Mg3BN3 in P4/mmm, at 300 K by ML-r2SCAN → isotopically pure lattice thermal conductivity 15.7 W/(m K)
Cd3Al8Si6Se27 in Cmme, No. 67, at 300 kelvin by ML-r2SCAN → isotopically pure lattice thermal conductivity 1.64 W/(m K)
MgInO4B in C2/m, No. 12, at 300 kelvin by ML-r2SCAN → isotopically pure lattice thermal conductivity 7.7 W/(m K)
NeB2AsP3 in P-1, at 300 K by ML-r2SCAN → isotopically pure lattice thermal conductivity 16.4 W/(m K)